CaSrAl6 [P4/mmm]
functional: ML-r2SCAN meta-GGA
interband ε2 (0.75 eV): 26.7

Ca3 La16 P2 Sr3 Te8 [#10]
functional: ML-r²SCAN+rVV10
interband ε2 (0.75 eV): 31.3

Al2 Au6 Ga1 [#12]
functional: ML-r2SCAN meta-GGA
interband ε2 (0.75 eV): 61

Hf3 Nb1 Pd3 W2 [#143]
functional: ML-r2SCAN meta-GGA
interband ε2 (0.75 eV): 53

Ag9 Cu1 In12 Sc2 Sr2 [#123]
functional: ML-r2SCAN meta-GGA
interband ε2 (0.75 eV): 64

Au1 Pd5 [#65]
functional: ML-r2SCAN meta-GGA
interband ε2 (0.75 eV): 49.3

Ba4 Ca2 Ni21 P9 Th3 [#122]
functional: ML-r2SCAN meta-GGA
interband ε2 (0.75 eV): 37.0

Ga6 Ni1 Si4 Y2 [#166]
functional: ML-r2SCAN meta-GGA
interband ε2 (0.75 eV): 25.9

Hf1 Ni4 Sc3 [#83]
functional: ML-r2SCAN meta-GGA
interband ε2 (0.75 eV): 26.9

Bi2 Ca1 La1 Tc2 [#164]
functional: ML-r2SCAN meta-GGA
interband ε2 (0.75 eV): 18.4

Ni1 Pt2 [#70]
functional: ML-r2SCAN meta-GGA
interband ε2 (0.75 eV): 81

Pt2 Ti1 Zn1 [#59]
functional: ML-r2SCAN meta-GGA
interband ε2 (0.75 eV): 30.4

Ag2 Al1 Mg2 Sc2 Sr1 [#115]
functional: ML-r2SCAN meta-GGA
interband ε2 (0.75 eV): 44.2

EuY2Ga16Te [Imm2]
functional: ML-r2SCAN meta-GGA
interband ε2 (0.75 eV): 85

Zr3TiRh2 [P4/mmm]
functional: ML-r2SCAN meta-GGA
interband ε2 (0.75 eV): 63

Cu1 Ir1 Sc4 Ti2 [#14]
functional: ML-r2SCAN meta-GGA
interband ε2 (0.75 eV): 45.8